Rough figures, taken from calculations and perturbed at random

1. monoclinic HfO2 [P21/c], F on O's site next to Ti on Hf's site: approximate HSE binding energy (positive if they attract) (F_O(+1) + Ti_Hf(-2) → F_O–Ti_Hf(-1)) 0.64 eV